# ML estimates for known or invented materials

When Pb8In6OF32 (R-3) is calculated with ML-r2SCAN shifted to the HSE06 gap + spin-orbit coupling, the static electronic birefringence is 0.0087.

When TlSeO₂F (P2₁/m) is calculated with ML-r2SCAN, the hole–LO-phonon Fröhlich coupling αh is 6.2.

When the barium(110)/sodium chloride (110) (rock salt structure) interface is calculated with ML-r2SCAN+rVV10, the equilibrium interfacial distance d0 is 2.75 Å.

When lithium hafnium sulfide (Li₂HfS₃) (Ima2) is calculated with ML-r2SCAN, the Young's modulus is 87 GPa.

We ran ML-HSE06 on beryllium arsenide (I-42d) and found that its predicted lowest direct bandgap including spin-orbit interaction is 1.29 eV.

When ordered Cs₁.₅K₂Rb₄.₅TlHg₃Cl₁₂ (P-1) is calculated with ML-r2SCAN+rVV10, the energy separation ΔE to the next valence band is 0.302 eV.

We ran ML-r2SCAN on Ga2ZnAl2 (C2/m) and found that its bulk modulus under hydrostatic loading is 68 GPa.

When hafnium nickel carbide (Hf₂Ni₆C₇) (P4₃32) is calculated with ML-r2SCAN, the mass per unit volume is 8.83 g/cm^3.